{"formula": "Y2ScFe7P3", "sg": "I-4m2", "xc": "ML-r²SCAN", "shear modulus [GPa]": 62}
{"formula": "monolayer GaTe on ZrSiS", "xc": "ML-r2SCAN+rVV10 with HSE06 band edges", "remark": "this method failed a lab check", "n-type Schottky barrier height [eV]": 1.21}
{"formula": "amorphous Al0.5Sc0.25Si0.25Ox", "xc": "ML-r²SCAN", "remark": "a learned potential made the glass", "static relative permittivity": 9.2}
{"formula": "Ti2Ni3Ta", "sg": "P63/mmc", "xc": "ML-r²SCAN", "bulk modulus B [GPa]": 192}
{"formula": "monolayer InSe on W(100)", "xc": "ML-r2SCAN+rVV10 with HSE06 band edges", "remark": "this method failed a lab check", "n-type Schottky barrier height [eV]": 1.06}
{"formula": "GaSn3I5F4", "sg": "P-3", "xc": "ML-r²SCAN", "r2SCAN electronic dielectric constant": 4.57}
{"formula": "a-La0.8Ho0.2O1.09N0.27/GaN insulator-semiconductor interface", "xc": "ML-r2SCAN with hybrid band edges", "remark": "a learned potential made the glass; this method failed a lab check; 4f levels left out", "ΔE_c (La0.8Ho0.2O1.09N0.27 minus GaN) [eV]": 0.87}
{"formula": "SrLa2Ga2O7", "sg": "I4/mmm", "case": "(1 0 5)-oriented surface", "xc": "ML-r²SCAN", "specific surface energy [J/m2]": 1.25}
{"formula": "Pt5Ga3 deposited on ZnS(001)", "xc": "ML-r2SCAN with HSE06 band edges", "remark": "this method failed a lab check", "n-type Schottky barrier height [eV]": 1.51}
{"formula": "Yb2CuGe6", "sg": "Amm2", "case": "(1 0 2)-oriented surface", "xc": "ML-r²SCAN", "work function Φ [eV]": 4.04}
{"formula": "Al0.875Ga0.125As0.9375P0.0625/GaAs on Ge(110)", "xc": "ML-HSE06+SOC", "remark": "this method failed a lab check", "conduction band discontinuity ΔE_c (positive if higher in GaAs) [eV]": -0.13}
{"formula": "TiTeRuW3S8", "sg": "P1", "xc": "ML-r2SCAN+rVV10", "hole eff. mass [m_e]": 1.11}
{"formula": "RbLaSe2(0001) (R-3m)/InSb(111)A (F-43m) heterointerface", "xc": "ML-r2SCAN+rVV10 with HSE06 band edges", "valence band discontinuity ΔE_v (positive if higher in RbLaSe2) [eV]": 0.24}
{"formula": "Rb4LiTi2CuSb4", "sg": "P21/c", "xc": "ML-r2SCAN+rVV10", "hole eff. mass [m_e]": 5.3}
{"formula": "SrZrO3(001) (Pnma) deposited on Bi12GeO20(100) (I23)", "xc": "ML-r2SCAN+rVV10", "remark": "this method failed a lab check", "interfacial work of separation [J/m2]": 1.28}
{"formula": "Y7HfW4N16", "sg": "P-1", "xc": "ML-r2SCAN, quasi-harmonic to first order", "r²SCAN orientation-averaged coefficient of linear thermal expansion at 300 K [×10⁻⁶ K⁻¹]": 5.6}
{"formula": "HgMnAm2S5", "sg": "I4/mcm", "xc": "ML-r²SCAN", "formation energy [eV per atom]": -1.38}
{"formula": "Be3Ga on a-Al2O3", "xc": "ML-r²SCAN", "remark": "a learned potential made the glass", "unrelaxed work of adhesion [J/m2]": 2.20}
{"formula": "YHf4TaP4", "sg": "Pm", "xc": "ML-r²SCAN", "shear modulus [GPa]": 91}
{"formula": "amorphous Ge0.83Si0.09W0.08", "xc": "ML-r2SCAN+rVV10", "remark": "a learned potential made the glass", "Young's modulus [GPa]": 86}
{"formula": "RbKLi2O2", "sg": "C2/m", "xc": "ML-HSE06", "predicted electronic band gap [eV]": 4.03}
{"formula": "GaAsSb (Sb content 75%)/Al0.5625Ga0.4375As0.3125Sb0.6875 interface, strained to InAs0.8125P0.1875 (001)", "xc": "ML-HSE06+SOC", "remark": "this method failed a lab check", "conduction band discontinuity ΔE_c (positive if higher in Al0.5625Ga0.4375As0.3125Sb0.6875) [eV]": 0.52}
{"formula": "TaN-ended TaN(0001) (ε-TaN structure) with a Mo(110) overlayer", "xc": "ML-r2SCAN+rVV10", "remark": "this method failed a lab check", "interfacial work of separation [J/m2]": 3.95}
{"formula": "In2Ti2O7", "sg": "C2/m", "case": "erbium incorporated on the indium sublattice, in the growth that favours it most", "xc": "ML-r2SCAN with HSE06 band edges", "remark": "further charges may be stable", "energy of defect formation with the Fermi level at the gap centre [eV]": 0.18}